{"compound": "orthorhombic Re2MnGe2O3F7", "space_group": "Amm2", "method": "ML-r²SCAN+U", "ZPE [meV/atom]": 54.1}
{"compound": "monoclinic HfAg3Cl7", "space_group": "Cm", "method": "ML-DFT-r2SCAN", "α_e [Å³ per formula unit]": 31.8}